Output of a DFT surrogate for materials that may not exist

compound & space group & system & theory & remark & result \\
\hline
glassy La0.53Si0.47O1.487N0.165 & - & - & an ML model of a learned potential & - & dens. 4.81 g/cm3 \\
TaFe & R-3m & (0001) surface & an ML model of the study of adsorption in HSE06 (starting from r2SCAN+rVV10's structures) & - & E_ad of H using HSE06 -0.99 eV \\
LaFeO3(001) slab & P4mm & from the bulk band edges & ML-r2SCAN+U & - & ionization energy 4.96 eV \\
BaSrSn2Se3Te(10-2) slab & P21 & - & ML-r2SCAN & - & ionization energy 4.50 eV \\
glassy (Nb2O5)0.653(SiO2)0.347 & - & - & ML-r2SCAN with HSE06's shift & a learned potential made the glass; this method failed a lab check & estimated Tauc-plot optical bandgap 4.28 eV \\
β-(InxGa1−x)2O3 (x = 0.125)/β-Al0.25In0.5Ga1.25O3 heterostructure grown on β-Al0.25Ga1.75O3(−201) & - & - & an ML model of a dielectric-dependent hybrid+SOC & this method failed a lab check & valence band discontinuity ΔE_v (positive if higher in β-In0.25Ga1.75O3) -0.24 eV \\
Rb13Ag2P5 & P63/mmc & interstitial Rb & ML-HSE06 & further charges may be stable & ε(0/−1) − E_v 1.28 eV \\
Zn9In6C2S21 & R3c & - & ML-r2SCAN+rVV10 & - & electron band mass 0.33 m₀ \\
In2GaSe6 & P4212 & - & ML-r2SCAN+rVV10 & - & K_0 27.3 GPa \\
Ba3Sc4Pd6O20 & C2/m & - & ML-r2SCAN & - & electron band mass 4.8 m₀ \\
SiGe(001) contacted by AuGa2 & - & - & ML-r2SCAN with HSE06 band edges & this method failed a lab check & electron Schottky barrier 0.83 eV \\
HfSi2 on GaSb(001) & - & - & ML-r2SCAN & - & interfacial energy σ 0.61 J/m2 \\
In3Ta/Al2O3 gate stack, with 7 interfacial O atoms per nm² & - & - & ML-r2SCAN & a learned potential made the glass; this method failed a lab check & effective work function (EWF) 4.76 eV \\
LuIr2(111) [Fd-3m]/CuInSe2(110) [I-42d] stack & - & - & ML-r2SCAN+rVV10 & this method failed a lab check & interfacial work of separation 2.32 J/m2 \\
Sr2Hf3PbO9 & C2/c & O vacancy & ML-DD-RSH-CAM & further charges may be stable & ε(+1/0) − E_v 3.85 eV \\
Ca3Ga2As4 & C2/c & As_Ga defect & ML-r2SCAN with HSE06 band edges & further charges may be stable & ε(+1/0) − E_v 0.18 eV \\